intermetallic Ni3PdAl2 (No. 123), Pd vacancy diffusion, path: the easiest by ML-r²SCAN on a learned potential's paths → diffusion barrier 1.18 eV
strontium titanium oxide (Sr6TiO8) (No. 225), Sr vacancy diffusion, ion charge: 2, path: the easiest by ML-r²SCAN on a learned potential's paths → diffusion barrier 1.01 eV
strontium palladium selenide (Sr2PdSe) (No. 166), Se_i diffusion, path: the easiest by ML-r²SCAN on a learned potential's paths → diffusion barrier 0.59 eV
lead sulphide (PbS) (No. 225), S vacancy diffusion, ion charge: -2, path: the easiest by ML-r²SCAN+rVV10 on a learned potential's paths → diffusion barrier 1.57 eV